Output of a DFT surrogate for materials that may not exist (not calculations)

Calculations on Sr on Te's site in La2MgZnTe5 (space group Cmc21) (in the growth that favours it most) with ML-r²SCAN+rVV10 with HSE06 band edges (remark: further charges may be stable) yield a defect formation energy with E_F halfway between the VBM and CBM of 2.59 eV.

With ML-r²SCAN, we obtain for rubidium barium iodide (Rb₂BaI₄) (space group R3̄, #148) a shear modulus G of 4.17 GPa.